Surrogate-model predictions

[ML-estimated r2SCAN+rVV10] Ccce AuSn4(001)/Pm-3m NbO(110) interface: ideal work of separation = 1.65 J/m²
[ML-estimated r2SCAN+rVV10] Im-3m Nb(100)/P4_2/mnm SnO2(110) interface (remark: this method failed a lab check: work of separation): ideal work of separation = 3.5 J/m²
[ML-estimated r2SCAN+rVV10] Fddd TiSi2(001)/Pm-3m FeRh(111) interface: ideal work of separation = 3.59 J/m²
[ML-estimated r2SCAN+rVV10] Fm-3m TaC(100)/Pm-3m HfRu(110) interface: ideal work of separation = 3.44 J/m²
[ML-estimated r2SCAN+rVV10] BeAl2O4(101) covered by Cr(110) (remark: this method failed a lab check: a work of adhesion's change between two substrates): ideal work of separation = 1.57 J/m²
[ML-estimated r2SCAN+rVV10] Im-3m Fe(110)/I-4 Ti3Ge(110) interface: ideal work of separation = 4.07 J/m²
[ML-estimated r2SCAN+rVV10] Pm-3m TbMg(110)/R-3m Bi(01-12) interface: ideal work of separation = 1.63 J/m²
[ML-estimated r2SCAN+rVV10] I4/mmm MoSi2(001)/Fm-3m ErSb(100) interface: ideal work of separation = 1.59 J/m²